Machine-learning estimates, not calculations

Compound, Method, Remark, Work of interfacial separation [J m⁻²]
cubic ZrRu(111)/orthorhombic MoO3(100), ML-predicted r2SCAN+rVV10, this method failed a lab check: work of separation, 4.02
orthorhombic NiGe(011)/rhombohedral RbPrSe2(10-11), ML-predicted r2SCAN+rVV10, this method failed a lab check: work of separation, 0.65
trigonal Ti3O(10-10)/tetragonal Cu2ZnGeS4(103), ML-predicted r2SCAN+rVV10, this method failed a lab check: work of separation, 3.26
cubic YMg(110)/cubic ErMg(110), ML-predicted r2SCAN+rVV10, -, 2.23
hexagonal Er(0001)/cubic TmTl(111), ML-predicted r2SCAN+rVV10, -, 2.36
rhombohedral NiS(11-20)/cubic LaNi2(110), ML-predicted r2SCAN+rVV10, -, 3.22
hexagonal Tm(0001)/cubic Nb3Ge(111), ML-predicted r2SCAN+rVV10, -, 3.22
W(111) [Im-3m]/cubic Ir2P(111), ML-predicted r2SCAN+rVV10, -, 4.49
P63/mmc Ti3SiC2(10-12) on Fm-3m Rh(100), ML-predicted r2SCAN+rVV10, -, 4.33
tetragonal Pt2Si(100)/tetragonal TaNi2(112), ML-predicted r2SCAN+rVV10, -, 3.9
orthorhombic YSi(001)/hexagonal Sc5Ge3(10-10), ML-predicted r2SCAN+rVV10, -, 2.17
Fm-3m Co(111) on Fd-3m LiGa(110), ML-predicted r2SCAN+rVV10, -, 2.91
P63mc MoN(11-20) on P-6m2 WN(0001), ML-predicted r2SCAN+rVV10, -, 5.41
cubic SrO(100)/cubic ScNiBi(110), ML-predicted r2SCAN+rVV10, -, 0.95
cubic Ag(110)/tetragonal Pb2ZrTiO6(110) [perovskite (100)], ML-predicted r2SCAN+rVV10, this method failed a lab check: work of separation, 1
rhombohedral Ti2O3(0001)/cubic Fe(111), ML-predicted r2SCAN+rVV10, -, 2